Surrogate-model predictions

ML-estimated hybrid DFT (HSE06) predicts that a Zn atom occupying a Ga lattice site adjacent to an interstitial Na atom (Zn$_{Ga}$–Na$_{i}$) in beta-Ga$_2$O$_3$ (space group C2/m) has a binding energy E$_b$ for (Zn$_{Ga}$-Na$_{i}$)[0] from Zn$_{Ga}$[−] + Na$_{i}$[+] (positive if bound) of 0.72 eV.